Surrogate-model predictions (not first-principles results).

[ML-r²SCAN] Mg2NbAl (P4/mmm): interband ε2 (1 eV) = 26
[ML-r²SCAN] Sr2Zn2NiAg (#14): interband ε2 (1 eV) = 30
[ML-r²SCAN] Hf2GaP (#63): interband ε2 (1 eV) = 28
[ML-r²SCAN] SrNi2In3 (Cmcm): interband ε2 (1 eV) = 26
[ML-r²SCAN] SrInSc (Pnma): interband ε2 (1 eV) = 32
[ML-r²SCAN] Zr2La4Zn3 (#31): interband ε2 (1 eV) = 48
[ML-r²SCAN] Sr3Pt2AgCa3 (#189): interband ε2 (1 eV) = 32
[ML-r²SCAN] O6Ge2B (#189): interband ε2 (1 eV) = 0.7
[ML-r²SCAN] Ni2Sn5 (#127): interband ε2 (1 eV) = 56
[ML-r²SCAN] LaNPd (#189): interband ε2 (1 eV) = 9
[ML-r²SCAN] ScNbZrZn (P4mm): interband ε2 (1 eV) = 38
[ML-r²SCAN] Ca6Sb3As2Te (C2/m): interband ε2 (1 eV) = 6
[ML-r2SCAN+rVV10] Ag2SnSe3 (#63): interband ε2 (1 eV) = 4.2
[ML-r²SCAN] V2SiB2 (P21/c): interband ε2 (1 eV) = 39
[ML-r²SCAN] La2Mn2Ga3Si2Ir5 (#115): interband ε2 (1 eV) = 32
[ML-r²SCAN] Sc4AlRu3 (#123): interband ε2 (1 eV) = 21
[ML-r²SCAN] Sc6Ta3Ti4Si2Ni3 (#123): interband ε2 (1 eV) = 41
[ML-r2SCAN+rVV10] In4Te5 (#164): interband ε2 (1 eV) = 12
[ML-r²SCAN] Rh5Zn4Ge (#123): interband ε2 (1 eV) = 22
[ML-r²SCAN] In2Sn4Pt3Rh9 (#22): interband ε2 (1 eV) = 41
[ML-r²SCAN] Zn2Co3Au3 (#47): interband ε2 (1 eV) = 38
[ML-r²SCAN] Nb2MnC (#194): interband ε2 (1 eV) = 39
[ML-r²SCAN] SrCaHf2ZrScRu4 (R-3m): interband ε2 (1 eV) = 26
[ML-r²SCAN] BaCoPd2In4 (#38): interband ε2 (1 eV) = 36
[ML-r²SCAN] Ba8Ir3Rh21 (#31): interband ε2 (1 eV) = 44
[ML-r²SCAN] BaSr2ZnRh (#123): interband ε2 (1 eV) = 17
[ML-r²SCAN] NiIr3B2 (P6/mmm): interband ε2 (1 eV) = 37
[ML-r²SCAN] Pr2ScP5O (#123): interband ε2 (1 eV) = 9
[ML-r2SCAN+rVV10] Rb2Ti3InBi4 (R-3m): interband ε2 (1 eV) = 11
[ML-r²SCAN] Zr3GeC (R3m): interband ε2 (1 eV) = 25
[ML-r²SCAN] Ba7Pt2Te2 (Imm2): interband ε2 (1 eV) = 16
[ML-r²SCAN] CaAg6Zn5 (#65): interband ε2 (1 eV) = 39